1. hexagonal LaSiPd (space group P-62m, No. 189), (10-10) surface plane: ML-r²SCAN WF 2.48 eV
2. Ba2Pd2SbP (space group Cmc21), (100) surface: ML-r²SCAN WF 1.79 eV
3. orthorhombic RuSi₂ (space group Pnma, No. 62), (102) surface plane: ML-r²SCAN WF 4.77 eV
4. orthorhombic LaScSn (space group Pnma, No. 62), (112) surface plane: ML-r²SCAN WF 3.37 eV